| formula | space group | case | functional | remark | result |
|---|---|---|---|---|---|
| MoSeS | P63mc, no. 186 | Cl on the Se site | ML-DD-RSH-CAM | further charges may be stable | trap level E_t − E_v (+/0) 0.9 eV |
| two-layer NiSeO3 slab | - | - | ML-r2SCAN+rVV10 | this method failed a lab check | reversible work of separation per unit interface area 0.34 J m⁻² |
| largely disordered Sr on amorphous Al2O3 | - | - | ML-r²SCAN | a learned potential made the glass; this method failed a lab check | Φ_m,eff 3.2 eV |
| AuSCN (10-10) | P63mc, no. 186 | from the bulk band edges | ML-r²SCAN | - | IP 5.9 eV |
| SnCsSe3 | P-1, no. 2 | Sb on the Se site | ML-HSE06 | further charges may be stable | trap level E_t − E_v (0/−) 1.5 eV |
| NbAs(101)/t-HfO2(100) interface | - | - | ML-r2SCAN+rVV10 with HSE06 band edges | this method failed a lab check | n-type barrier height 2.2 eV |
| Ti8Os2Ru3O12 | P3m1 | (11-21) surface | ML-r²SCAN | - | specific surface energy 1.6 J m⁻² |
| ZnSrAsF | P4/nmm, no. 129 | Cl on the F site | ML-r2SCAN with HSE06 band edges | further charges may be stable | trap level E_t − E_v (0/−) 1.8 eV |
| Li7Y2O2Br7Cl2 | Pmm2, no. 25 | - | ML-r²SCAN | - | predicted band-gap energy 4.7 eV |
| amorphous silicon aluminum oxynitride (Si0.69Al0.31O1.274N0.381) | - | - | ML-r2SCAN+rVV10 | a learned potential made the glass | formation energy per atom (E_form) -2.5 eV per atom |
| Ag16Ga15OsTe24Se8 | P1 | - | ML-HSE06 | - | predicted band-gap energy 0.8 eV |
| I4/m Nb5Se4(100) on F-43m BeTe(100), fit 2 | - | - | ML-r2SCAN+rVV10 with HSE06 band edges | this method failed a lab check | n-type barrier height 1.7 eV |
| Pt5NiSc6 | I-42d, no. 122 | - | ML-r²SCAN | - | B_0 138 GPa |
| Ga2ZnO3 | Cmc21 | temperature: 300 | ML-r²SCAN | - | average LTC at 300 K excluding isotope scattering, from r2SCAN Boltzmann transport calculations 19 W/m·K |
| WRh3 on c-BN(110) | - | - | ML-r2SCAN with HSE06 band edges | this method failed a lab check | n-type barrier height 3.1 eV |
| amorphous N0.34Ga0.3Se0.19Ge0.17 | - | - | ML-r2SCAN with HSE06's shift | a learned potential made the glass; this method failed a lab check | predicted Tauc gap energy E_T 2.0 eV |
| Bi2Al4O9 | P21, no. 4 | - | ML-r²SCAN | - | B_0 90 GPa |
| Mn3Rb2K2Cl12 (100) | P1, no. 1 | from the bulk band edges | ML-r2SCAN+U+rVV10 | - | IP 6.2 eV |
| YAg(100)/KF(100) interface | - | - | ML-r2SCAN+rVV10 | this method failed a lab check | work of separation (WoS) 0.5 J m⁻² |
| HfO2 covered by Sr3Ir, with 2 interfacial O atoms per nm² | - | - | ML-r²SCAN | a learned potential made the glass; this method failed a lab check | Φ_m,eff 3.3 eV |
| amorphous aluminum silicon oxynitride (Al0.89Si0.11O1.441N0.076) | - | - | ML-r2SCAN+rVV10 | a learned potential made the glass | density 3.1 g/cm³ |
| junction between GaAsSb (62.5% Sb) and InAlP (81.25% In) on a (110) Ge substrate | - | - | ML-HSE06+SOC | this method failed a lab check | ΔE_v (GaAs0.375Sb0.625 relative to In0.8125Al0.1875P) 1.2 eV |
| Ga2Pt2Cu7Mn | P2/c, no. 13 | - | ML-r²SCAN | - | predicted band-gap energy 0.0 eV |
| CaCuN | C2/c | - | ML-r²SCAN | - | valence-band hole effective mass 1.2 mₑ |
| NiRb5O4 | Pbca, no. 61 | - | ML-r2SCAN+U | - | predicted band-gap energy 1.5 eV |
| Sn2AuSb2 | C2/m, no. 12 | - | ML-r2SCAN+rVV10 | - | unscreened plasma frequency 6.5 eV |
| PtPbO3 | P21/c, no. 14 | - | ML-r²SCAN | - | valence-band hole effective mass 1.6 mₑ |
| Mg3Cu2O5 | P21/c, no. 14 | - | ML-r2SCAN+U | - | B_0 160 GPa |
| CrB in contact with Si(110) | - | - | ML-r2SCAN with HSE06 band edges | this method failed a lab check | n-type barrier height 0.5 eV |
| SiO2 covered by Zr3W | - | - | ML-r²SCAN | a learned potential made the glass | rigid work of separation 3.0 J m⁻² |
| LiBaInF6 | P-31c | - | ML-r²SCAN | - | average LTC at 300 K excluding isotope scattering, from r2SCAN Boltzmann transport calculations 1.5 W/m·K |
| KDyS2(0001) on top of BaMg2Bi2(0001) | - | - | ML-r2SCAN+rVV10 with HSE06 band edges | 4f levels left out | ΔE_v (KDyS2 relative to BaMg2Bi2) 0.0 eV |